At the ML-r²SCAN level, the Pd2Ga/InAs(110) metal-semiconductor junction shows an interface energy of 0.7 J/m^2.

According to ML-r2SCAN+rVV10 with HSE06 band edges, the CaSO4(100)/SiB3(110) heterointerface has a ΔE_v (CaSO4 relative to SiB3) of -4.1 eV.

According to ML-HSE06 with spin–orbit coupling, Si0.5Ge0.5/Si0.96875Sn0.03125 on Si0.8125Ge0.1875(110) (remark: this method failed a lab check) has a ΔE_c (Si0.96875Sn0.03125 relative to Si0.5Ge0.5) of -0.2 eV.

At the ML-r2SCAN with HSE06 band edges level, a titanium-site vacancy (V_Ti) in TiTa2Pt3Sb3 [#9] (remark: further charges may be stable) shows an ε(0/−) − E_v of 0.4 eV.